Machine-learning estimates (not simulated directly).

ML-r²SCAN with spin–orbit coupling predicts that Cd2Zn4MgSe2S5 in I-4m2 has a CB spin splitting of 0.0 meV.
ML-r²SCAN with spin–orbit coupling predicts that PdZnS2 in P6_3mc has a CB spin splitting of 0.1 meV.
ML-r²SCAN with spin–orbit coupling gives C2H9N5O7 in P-1 a CB spin splitting of 0.0 meV.
ML-r²SCAN with spin–orbit coupling gives CdSrOTe in P6_3mc a CB spin splitting of 3.3 meV.
ML-r²SCAN with spin–orbit coupling gives CdCO2 in Imm2 a CB spin splitting of 0.0 meV.
ML-r²SCAN with spin–orbit coupling predicts that Mo2Sc2O9 in P2_1/c has a CB spin splitting of 0.0 meV.
ML-r²SCAN with spin–orbit coupling predicts that AlAgP2Se6 in C2 has a CB spin splitting of 0.1 meV.
ML-r²SCAN with spin–orbit coupling predicts that C11H12N4 in P-1 has a CB spin splitting of 0.0 meV.